Output of a DFT surrogate for known or invented materials (not simulated directly)

Calculations on NaGa2I3 (space group P-1) with ML-r²SCAN+rVV10 yield a m_h* of 0.71 mₑ.
With ML-r2SCAN meta-GGA, we obtain for LaCrTeO6 (space group P-31c) a m_h* of 8.8 mₑ.